* non-crystalline silicon boron zinc zirconium oxynitride (Si<sub>0.71</sub>B<sub>0.19</sub>Zn<sub>0.07</sub>Zr<sub>0.03</sub>O<sub>0.597</sub>N<sub>0.825</sub>): ML-r²SCAN+rVV10 (remark: a learned potential made the glass) energy of formation ΔE<sub>f</sub> -1.70 eV atom⁻¹
* non-crystalline Hf<sub>0.54</sub>Sc<sub>0.31</sub>Zr<sub>0.15</sub>O<sub>1.85</sub>: ML-r2SCAN meta-GGA (remark: a learned potential made the glass) static dielectric constant ε<sub>0</sub> 20.6
* Zn<sub>4</sub>Tl<sub>2</sub>O<sub>7</sub> (space group Im-3): ML-r2SCAN meta-GGA static ε<sub>r</sub> 17.9
* NaSb<sub>3</sub>Te<sub>2</sub>(0001) slab (space group P-3m1), from the bulk band edges: ML-r2SCAN meta-GGA ionization potential (IP) 3.32 eV